ML estimates for real and hypothetical materials.

| crystal | symmetry | system | theory | remark | result |
|---|---|---|---|---|---|
| Al1 Fe2 O12 V3 | P-1 | - | ML-r²SCAN+U, with HSE06's ε∞ | - | static dielectric constant ε0 14.0 |
| Ca3 O9 Ta2 Zn1 | P-3m1 | - | ML-GW (G0W0 from r²SCAN) | - | estimated band gap Eg 5.47 eV |
| La1 Pd2 Zn2 | I4/mmm | (110) slab | ML-r²SCAN | - | surface energy 1.09 J/m2 |
| monolayer TiS3 in contact with IrTe2 | - | - | ML-r²SCAN+rVV10 | - | ideal work of separation (unrelaxed) 0.33 J/m2 |
| monolayer MoS2 on HfSiS | - | - | ML-r²SCAN+rVV10 with HSE06 band edges | this method failed a lab check | n-SBH 0.66 eV |
| interface of KNbO3 with BaSnO3 on a (001) SrTiO3 substrate | - | - | an ML model of a dielectric-dependent hybrid with spin–orbit coupling | this method failed a lab check | valence band offset (KNbO3 relative to BaSnO3) 0.44 eV |
| cubic GaSb(110) on a rhombohedral Ga2O3(0001) substrate | - | - | ML-r²SCAN+rVV10 | this method failed a lab check | interfacial work of separation 0.64 J/m2 |
| Ge3 Pb5 Sr2 | Pbca | - | ML-r²SCAN | - | bulk modulus 37.5 GPa |
| K1 S2 Sc1 Se3 Zn3 | F-43m | (Se_Zn + Zn_Se) defect complex, charge: 0 | ML-r²SCAN | - | E_f (close antisite pair) 3.55 eV |
| Ge4 La5 Te1 | Immm | (103) slab | ML-r²SCAN | - | work function Φ 3.34 eV |
| LuGaClO2F | Pm-3m | - | ML-r²SCAN | - | high-frequency dielectric constant 3.42 |
| As1 B2 Sb1 | P1 | - | ML-r²SCAN | - | high-frequency dielectric constant 11.9 |
| AlGaAs2(001) with an YIn3 overlayer | - | - | ML-r²SCAN | - | interfacial energy 0.12 J/m2 |
| Al0.71Bi0.24P0.05O1.55 glass | - | - | ML-r²SCAN+rVV10 | a learned potential made the glass | Young's modulus (Y) 103 GPa |
| Cu1 O6 Te1 Zn2 | P1 | - | ML-HSE06 | - | high-frequency dielectric constant 4.10 |
| As26Ge14Sb13Se47 glass | - | - | ML-r²SCAN+D3 | a learned potential made the glass | ΔE_form -0.07 eV atom⁻¹ |
| F4 Na3 Tl1 | Pmmm | - | ML-r²SCAN+rVV10 | - | hole effective mass 0.94 m0 |
| GaP(100) with a Ga overlayer | - | - | ML-r²SCAN | - | interfacial energy 0.69 J/m2 |
| N27 Ti26 | Fm-3m | - | ML-LDA | - | G 211 GPa |
| β-Ga2O3(010) with a RuGa overlayer | - | - | ML-r²SCAN with HSE06 band edges | this method failed a lab check | n-SBH 0.69 eV |
| Fd-3m TiW(100) [bcc (100)] on Fd-3m C(110) | - | - | ML-r²SCAN+rVV10 with HSE06 band edges | this method failed a lab check | n-SBH 4.36 eV |
| monolayer α-In2Se3 (octahedral In down) in contact with VTe2 | - | - | ML-r²SCAN+rVV10 with HSE06 band edges | this method failed a lab check | n-SBH -0.16 eV |
| amorphous Ge22As2Se46Te30 | - | - | ML-r²SCAN+rVV10 | a learned potential made the glass | Young's modulus (Y) 15.9 GPa |
| Co1 In1 Zn3 | Cmcm | (112) slab | ML-r²SCAN | - | work function Φ 4.30 eV |
| As8 Ba5 O21 Zn4 | I4/m | - | ML-r²SCAN | - | hole effective mass 6.4 m0 |
| Co11 Cr5 Ga8 | P-42m | (212) slab | ML-r²SCAN | - | work function Φ 4.44 eV |
| C1 N1 Y3 | C2/m | - | ML-r²SCAN | - | bulk modulus 96 GPa |
| La1 Nb1 O6 Sr2 | Pmn21 | (010) slab | ML-r²SCAN | - | surface energy 0.91 J/m2 |
| Cd2 Pd1 Sr1 | Cmcm | - | ML-r²SCAN | - | room-temperature resistivity 20.4 μΩ-cm |
| K1 Si1 Ti2 | P63/mmc | (10-12) slab | ML-r²SCAN | - | surface energy 0.66 J/m2 |
| Ge0.61Al0.32Sr0.07O1.77 glass | - | - | ML-HSE06 | a learned potential made the glass | estimated band gap (tail states included) 4.75 eV |
| As47Se42Si11 glass | - | - | ML-r²SCAN+D3 | a learned potential made the glass | ΔE_form -0.08 eV atom⁻¹ |